Surrogate-model predictions

Crystal & Theory & Remark & Ideal work of separation [J/m2] \\
\hline
film of Pnma Nb₂C(011) on P6₃/mmc Mg(10-11) & ML-r²SCAN+rVV10 & - & 2.4 \\
film of Pm-3m HoTl(110) on I4₁md NbAs(103) & ML-r²SCAN+rVV10 & - & 2.15 \\
Pnnm FeP2(010) on P-3m1 MgO2H2(0001) & ML-r²SCAN+rVV10 & - & 0.29 \\
film of Pm-3m LaSn₃(111) on Pm-3m CoAl(111) & ML-r²SCAN+rVV10 & - & 3.15 \\
film of R-3 Y₆WO₁₂(01-12) on Fm-3m LuN(100) & ML-r²SCAN+rVV10 & - & 1.2 \\
Pnma IrGe(011) on P63/mmc Ti2InN(0001) & ML-r²SCAN+rVV10 & - & 4.39 \\
film of P-31m Ta₂N(10-10) on Pca2₁ ZrO₂(100) & ML-r²SCAN+rVV10 & this method failed a lab check: work of separation & 3.3 \\
film of Cmcm CaTi₂O₄(001) on I4₁/amd GdVO₄(110) & ML-r²SCAN+rVV10 & this method failed a lab check: work of separation & 1.54 \\